ML-r²SCAN0 gives La$_4$Ni$_3$O$_9$ (lanthanum nickel oxide) (#62) an electronic permittivity of 4.47. ML-DD-r²SCANH with spin-orbit coupling gives RbNbSe2 (P63/mmc) an estimated band gap of 1.12 eV. ML-r²SCAN predicts that Cs$_2$SnTe$_2$Se (1 0 -1) (#12) has an ionization energy of 4.60 eV. ML-r²SCAN predicts that the V-Ni compound VNi$_5$ (#69) has a shear modulus of 96 GPa. ML-r²SCAN+rVV10 with HSE06 band edges gives monolayer phosphorene on Y(0001) (remark: this method failed a lab check) an electron barrier of 0.70 eV. ML-r²SCAN+rVV10 predicts that Fe$_2$Se$_3$S (#7) has an estimated band gap of 0.88 eV. ML-r²SCAN gives C12H14N2O8S2 (P21/c) a shear modulus of 6.5 GPa. an ML model of the study of a defect (r²SCAN, against HSE06's band edges) gives interstitial zinc (Zn$_{\mathrm{i}}$) in sinoite (disilicon dinitride oxide) (remark: further charges may be stable) a defect's formation energy in mid-gap, under the growth that favours it of 3.25 eV. ML-HSE predicts that melt-quenched amorphous Ga$_4$Ge$_{43}$S$_{53}$ (remark: a learned potential made the glass) has an estimated gap without tail states of 2.22 eV. ML-r²SCAN predicts that the W-Rh-Pt compound W$_2$RhPt (#160) has a plasma frequency of 5.96 eV. an ML model of a dielectric-dependent hybrid with spin–orbit coupling predicts that the K$_{0.5}$Ag$_{0.5}$NbO$_3$/KTa$_{0.5}$Nb$_{0.5}$O$_3$ heterojunction, pseudomorphic on La$_{0.5}$Bi$_{0.5}$Al$_{0.25}$In$_{0.75}$O$_3$(001) (remark: this method failed a lab check) has a hole barrier from the first layer into the second of 0.34 eV. ML-r²SCAN+rVV10 predicts that R-3m Ba3P2O8(0001) on P63mc InN(0001)A (remark: this method failed a lab check) has a work of separation of 0.91 J/m². ML-r²SCANh gives Sc$_{12}$N$_{15}$H (#146) an energy of formation of -1.75 eV/atom. ML-r²SCAN gives a neutral sulfur-site vacancy (V$_{\mathrm{S}}$) in Ho$_4$CdS$_2$ (holmium cadmium sulfide) (#63) (S-rich) a defect formation energy of 5.06 eV. ML-r²SCAN gives Cu$_4$Te$_5$O$_{12}$Cl$_4$ (#85) an estimated band gap of 1.39 eV. ML-HSE06 with spin–orbit coupling gives the In$_{0.3125}$Ga$_{0.6875}$As$_{0.25}$Sb$_{0.75}$/In$_{0.9375}$Ga$_{0.0625}$P heterojunction, pseudomorphic on InAs$_{0.875}$Sb$_{0.125}$(001) (remark: this method failed a lab check) an electron barrier from the first layer into the second of -0.08 eV.